Machine-learning estimates, not calculations

## Ni (001)/Ta-terminated Ta<sub>2</sub>N (0001)
ML-r²SCAN+rVV10 results
remark: this method has passed no lab check, and failed one on pairs that react
interfacial cleavage energy: 5.65 J/m2

## Im-3m Na(100) on P-6m2 TaN(11-20)
ML-r²SCAN+rVV10 results
work of separation (WoS): 1.44 J/m2

## orthorhombic ScGe (010) on a trigonal BaZnO<sub>2</sub> (10-10) substrate
ML-r²SCAN+rVV10 results
remark: this method failed a lab check: work of separation
work of separation (WoS): 1.61 J/m2

## cubic AlP (111)B on a rhombohedral YOF (01-12) substrate
ML-r²SCAN+rVV10 results
work of separation (WoS): 0.84 J/m2

## Li(110) on YPO4(100) (zircon structure)
ML-r²SCAN+rVV10 results
remark: this method failed a lab check: a work of adhesion's change between two substrates
interfacial cleavage energy: 1.07 J/m2

## Re (0001)/Ti-terminated Ti<sub>2</sub>SC (0001)
ML-r²SCAN+rVV10 results
remark: this method has passed no lab check, and failed one on pairs that react
interfacial cleavage energy: 5.09 J/m2

## tetragonal Nb<sub>4</sub>N<sub>5</sub> (100) on a tetragonal Ti<sub>5</sub>Se<sub>4</sub> (110) substrate
ML-r²SCAN+rVV10 results
work of separation (WoS): 1.69 J/m2

## monoclinic NbSb<sub>2</sub> (001) on a cubic YZn (100) substrate
ML-r²SCAN+rVV10 results
work of separation (WoS): 2.63 J/m2